At the ML-r²SCAN level, Ac1 Al16 Ga7 Rh21 [P6/mmm, no. 191] shows a spectral position of the reflectivity minimum of 497 nm.

According to ML-r²SCAN, YZr2Al6 [Cmmm] has a spectral position of the reflectivity minimum of 509 nm.

According to ML-r²SCAN, Ag1 Ga1 V5 [P4/mmm, no. 123] has a spectral position of the reflectivity minimum of 553 nm.

According to ML-r²SCAN, Ag4 Cu15 Li5 Ni16 [P4/mmm, no. 123] has a spectral position of the reflectivity minimum of 471 nm.

According to ML-r²SCAN, N1 Pt1 Zr3 [I4/mcm, no. 140] has a spectral position of the reflectivity minimum of 458 nm.

At the ML-r²SCAN level, Co1 Ir1 Pt1 Ta1 [I$\bar{4}$m2, no. 119] shows a spectral position of the reflectivity minimum of 618 nm.

According to ML-r²SCAN, Ba1 Cu1 In2 Mg1 [P4/mmm, no. 123] has a spectral position of the reflectivity minimum of 553 nm.

At the ML-r²SCAN level, In1 Nb4 Ti2 Zr1 [P4/mmm, no. 123] shows a spectral position of the reflectivity minimum of 457 nm.